Compound & Space group & Functional & ε$_{2}$ at 1 eV excluding the intraband (Drude) term \\
\hline
Pt$_{10}$ScTi & Pmmm, No. 47 & ML-r²SCAN & 50.1 \\